Estimates, from a fitted model

For each compound: ML-estimated resistivity [μΩ cm]; ML-estimated enthalpy of formation [eV atom⁻¹]; ML-estimated compression modulus [GPa]; ML-estimated highest phonon frequency [meV]; ML-estimated shear modulus [GPa]
RhNiO₂: 8.7, -0.98, 199, 86, 75
NiLi₂Sb: 19.2, -0.53, 71, 49, 36
NbC₀.₈₈₆₉N₀.₀₇₇₁: 58, -0.72, 291, 84, 190
Co₀.₀₂Fe₀.₉₈: 12.2, 0.01, 160, 38, 80
ZrSi₁₂: 43.1, -0.11, 100, 59, 66
Fe₁₂Eu₃K₃Te₃As₁₄: 248, -0.53, 51, 37, 33
Ni₂Ta₃: 82, -0.22, 226, 40, 90
CuCeSi₃ (space group P6₃/mmc): 61, -0.54, 102, 52, 60